Surrogate-model predictions

## monoclinic hafnium oxide, nearest-neighbor F$_{i}$–Cd$_{Hf}$ pair
surrogate HSE06 results
pairing energy (Cd$_{Hf}^{-2}$ + F$_{i}^{-1}$ → (Cd$_{Hf}$-F$_{i}$)$^{-3}$, > 0 is attractive): -0.08 eV

## zinc-blende silicon carbide, nearest-neighbor Ti$_{C}$–S$_{C}$ pair
surrogate HSE06 results
pairing energy (S$_{C}^{+2}$ + Ti$_{C}^{+1}$ → (S$_{C}$-Ti$_{C}$)$^{+3}$, > 0 is attractive): -0.51 eV